Formula; Space group; Theory; Stiffness coefficient c11 [GPa]
SrZnAl6; P4/mmm; ML-r2SCAN meta-GGA; 105
La3PtZn3Ge2; P-62m; ML-r2SCAN meta-GGA; 97